Estimates from a network trained on simulations for possibly hypothetical materials (not calculations)

Crystal, Symmetry, Functional, Formation energy [eV/atom]
ScZnRbTe3, #63, ML-r2SCAN+rVV10, -1.18
AlPt3Mn, #15, ML-DFT (r2SCAN), -0.79